Surrogate-model predictions

We ran ML-r2SCAN+rVV10 on the Rb2O(110) (Fm-3m)/KBr(100) (Fm-3m) interface and found that its work of separation is 0.37 J/m².
We ran ML-r2SCAN+rVV10 on a TiN(001)/TiSi-terminated Ti5Si3(10−11) stack (remark: this method has passed no lab check, and failed one on pairs that react) and found that its work of separation is 1.85 J/m².